Compound  Space group  System  Functional  Remark  Result
a-Hf₀.₇₆Sc₀.₂₄O₀.₇₅₂N₀.₇₅₂  -  -  ML-r2SCAN+rVV10  a learned potential made the glass  mass density (ρ) 8.73 g/cc
a-As₈Se₈S₈₄  -  -  ML-r2SCAN+rVV10  a learned potential made the glass  mass density (ρ) 2.36 g/cc
AgInP₂O₇ (silver indium diphosphate)  P2₁/c, monoclinic  -  ML-HSE  -  predicted VBM–CBM gap 4.44 eV
LaEr3Zn2GaSn3Ge4  C2/m  -  ML-r²SCAN  -  unscreened plasma frequency 3.52 eV
RbPt2S3  R-3m  C on S's site  ML-HSE  further charges may be stable  acceptor level (-/0) above Ev 1.79 eV
MgFe6O8  Fm-3m  -  ML-r²SCAN  -  shear modulus G 73 GPa
In0.1875Al0.1875Ga0.625As/Al0.875Ga0.125As on Zn0.575Cd0.425Se(001)  -  -  ML-HSE06 + spin-orbit coupling  this method failed a lab check  conduction band offset (Al₀.₈₇₅Ga₀.₁₂₅As relative to In₀.₁₈₇₅Al₀.₁₈₇₅Ga₀.₆₂₅As) 0.31 eV
TmIn₃(100) on a Li₂S(111) substrate  -  -  ML-r2SCAN+rVV10  this method failed a lab check  W_sep 0.55 J/m²